compound  symmetry  functional  plasma frequency [eV]
Ti₂SiAs₉O₂₁  Amm2, #38  ML-DFT-r2SCAN  0.85